Q: What does ML-r2SCAN shifted to the HSE06 gap give for LiTlZnS2 (I-4m2, No. 119)?
A: The Δn (long-wavelength limit) is 0.03.

Q: What does ML-r2SCAN+rVV10 shifted to the HSE06 gap give for K5AgAs2 (R-3m, No. 166)?
A: The Δn (long-wavelength limit) is 0.5.

Q: What does ML-r2SCAN+rVV10 shifted to the HSE06 gap give for K2MgHfTe4 (P2/m, No. 10)?
A: The Δn (long-wavelength limit) is 0.4.

Task: estimate the ML-r2SCAN shifted to the HSE06 gap result for Na3AlP2 (Ibam, No. 72).
Answer: Δn (long-wavelength limit) 0.11

Task: estimate the ML-r2SCAN shifted to the HSE06 gap result for Ga4SnS7 (Pmn21, No. 31).
Answer: Δn (long-wavelength limit) 0.05

Task: estimate the ML-r2SCAN+rVV10 shifted to the HSE06 gap result for Rb3YCo2Te6 (R-3m).
Answer: Δn (long-wavelength limit) 0.6

Q: What does ML-r2SCAN+rVV10 shifted to the HSE06 gap give for InSiS (R3m, No. 160)?
A: The Δn (long-wavelength limit) is 0.11.

Q: What does ML-r2SCAN+rVV10 shifted to the HSE06 gap give for In2AlCrS6 (P21/m)?
A: The Δn (long-wavelength limit) is 0.12.